Predictions of a model fitted to DFT for materials that may not exist.

[ML-r2SCAN] Ti₁₈NiMo₁₅Pt₂ (Cmmm): bulk modulus = 190 GPa
[ML-r2SCAN] MnRhCu (Pmm2): bulk modulus = 166 GPa
[ML-r2SCAN] Co3Ni12Bi (P4/mmm): bulk modulus = 190 GPa
[ML-r2SCAN] Sr₂Ag₂Al (Immm): bulk modulus = 41.0 GPa
[ML-r2SCAN+rVV10] ordered Bi₂Se₀.₅S₂.₅ (Cm): bulk modulus = 33.5 GPa
[ML-r2SCAN] Ti₅Si₂As₂ (Cmce): bulk modulus = 137 GPa
[ML-r2SCAN+rVV10] tetragonal CsAgCl₂: bulk modulus = 23.6 GPa
[ML-r2SCAN] Ti4TaP3N2 (I4/mmm): bulk modulus = 198 GPa